Estimated by a model fitted to DFT

| Compound | Symmetry | System | Method | Remark | (0/-1) defect level above the top of the valence band [eV] |
|---|---|---|---|---|---|
| monoclinic HfO2 | P21/c | Lu on Hf's site next to interstitial vanadium (V, which isn't a vacancy) | ML-predicted HSE06 | shallow levels aren't counted | 4.25 |